{"formula": "Hf3Y4O12(01-2) surface", "sg": "P-1, no. 2", "case": "from the bulk band edges", "xc": "ML-HSE06", "ionisation energy [eV]": 7.38}
{"formula": "Fe2Ca3O6(001) surface", "sg": "I4/mmm, no. 139", "case": "from the bulk band edges", "xc": "ML-r²SCAN+U", "ionisation energy [eV]": 4.65}
{"formula": "ScSi3N5", "sg": "Pnma", "case": "(101) surface, from the bulk band edges", "xc": "ML-r2SCAN", "ionisation energy [eV]": 5.89}
{"formula": "In3CsGe2Se7O2(110) surface", "sg": "C2/m, no. 12", "case": "from the bulk band edges", "xc": "ML-HSE06", "ionisation energy [eV]": 6.17}
{"formula": "La2SiO5(010) surface", "sg": "Cmcm, no. 63", "case": "from the bulk band edges", "xc": "ML-HSE06", "ionisation energy [eV]": 7.03}
{"formula": "MgCaBaAsP(110) surface", "sg": "Cmc2_1, no. 36", "case": "from the bulk band edges", "xc": "ML-r²SCAN+rVV10", "ionisation energy [eV]": 3.26}
{"formula": "ZnSn2Se2O(100) surface", "sg": "Cmc2_1, no. 36", "case": "from the bulk band edges", "xc": "ML-HSE06", "ionisation energy [eV]": 5.09}
{"formula": "Ga2GeTe2", "sg": "P3m1", "case": "(0001) surface, from the bulk band edges", "xc": "ML-HSE06", "ionisation energy [eV]": 4.79}
{"formula": "PbVO4K(101) surface", "sg": "Pnma, no. 62", "case": "from the bulk band edges", "xc": "ML-r²SCAN+U", "ionisation energy [eV]": 5.82}
{"formula": "RaLi3NaB6O12(100) surface", "sg": "P2_1, no. 4", "case": "from the bulk band edges", "xc": "ML-HSE06", "ionisation energy [eV]": 6.85}
{"formula": "Cr3Ga2F8(110) surface", "sg": "P-1, no. 2", "case": "from the bulk band edges", "xc": "ML-r²SCAN+U+rVV10", "ionisation energy [eV]": 5.02}
{"formula": "NiPb2F6(101) surface", "sg": "I4/mmm, no. 139", "case": "from the bulk band edges", "xc": "ML-HSE06", "ionisation energy [eV]": 7.82}
{"formula": "NbBiO4(101) surface", "sg": "I4_1/a, no. 88", "case": "from the bulk band edges", "xc": "ML-r2SCAN", "ionisation energy [eV]": 5.90}
{"formula": "Ta2CaSr3O9(01-12) surface", "sg": "P-3m1, no. 164", "case": "from the bulk band edges", "xc": "ML-HSE06", "ionisation energy [eV]": 6.43}
{"formula": "TiOHBr(100) surface", "sg": "Pnma, no. 62", "case": "from the bulk band edges", "xc": "ML-r²SCAN+U+rVV10", "ionisation energy [eV]": 6.48}
{"formula": "Zn2MgN2(10-11) surface", "sg": "R-3m, no. 166", "case": "from the bulk band edges", "xc": "ML-HSE06", "ionisation energy [eV]": 4.09}
{"formula": "Ti2FeCaO6(110) surface", "sg": "C2/c, no. 15", "case": "from the bulk band edges", "xc": "ML-r²SCAN+U", "ionisation energy [eV]": 5.13}
{"formula": "Na2Pb3I8", "sg": "C2/m", "case": "(110) surface, from the bulk band edges", "xc": "ML-HSE06", "ionisation energy [eV]": 6.62}
{"formula": "Rh3RbS5(001) surface", "sg": "C2/m, no. 12", "case": "from the bulk band edges", "xc": "ML-r2SCAN", "ionisation energy [eV]": 2.92}
{"formula": "PtCs2Cl6(111) surface", "sg": "Fm-3m, no. 225", "case": "from the bulk band edges", "xc": "ML-r²SCAN+rVV10", "ionisation energy [eV]": 6.81}
{"formula": "Ga2In3Tl6Ta5Na4S25(11-20) surface", "sg": "P6_3, no. 173", "case": "from the bulk band edges", "xc": "ML-HSE06", "ionisation energy [eV]": 5.83}
{"formula": "Pd2NiK2O6(010) surface", "sg": "C2/m, no. 12", "case": "from the bulk band edges", "xc": "ML-HSE06", "ionisation energy [eV]": 5.10}
{"formula": "CaAl2Se2S2", "sg": "Cccm", "case": "(010) surface, from the bulk band edges", "xc": "ML-HSE06", "ionisation energy [eV]": 5.28}
{"formula": "InSe(20-21) surface", "sg": "P6_3/mmc, no. 194", "case": "from the bulk band edges", "xc": "ML-HSE06", "ionisation energy [eV]": 5.47}
{"formula": "Bi2Co3GaO9(100) surface", "sg": "P4, no. 75", "case": "from the bulk band edges", "xc": "ML-HSE06", "ionisation energy [eV]": 6.48}
{"formula": "stannite SnCdAg2S4(102) surface", "case": "from the bulk band edges", "xc": "ML-r²SCAN+rVV10", "ionisation energy [eV]": 5.90}
{"formula": "FeBa2SbS5(011) surface", "sg": "Pnma, no. 62", "case": "from the bulk band edges", "xc": "ML-r²SCAN+rVV10", "ionisation energy [eV]": 4.62}
{"formula": "AlGa2NO6(20-1) surface", "sg": "C2/c, no. 15", "case": "from the bulk band edges", "xc": "ML-HSE06", "ionisation energy [eV]": 8.65}
{"formula": "CaW2O5", "sg": "Cmcm", "case": "(100) surface, from the bulk band edges", "xc": "ML-r²SCAN+U", "ionisation energy [eV]": 3.75}
{"formula": "Cu2CdGeTe4", "sg": "P21/c", "case": "(10-1) surface, from the bulk band edges", "xc": "ML-r2SCAN", "ionisation energy [eV]": 4.83}
{"formula": "Cu3Er3Sb4(100) surface", "sg": "I-43d, no. 220", "case": "from the bulk band edges", "xc": "ML-HSE06", "remark": "4f levels left out", "ionisation energy [eV]": 4.28}
{"formula": "Ir3InS6(312) surface", "sg": "I4_1/amd, no. 141", "case": "from the bulk band edges", "xc": "ML-HSE06", "ionisation energy [eV]": 5.67}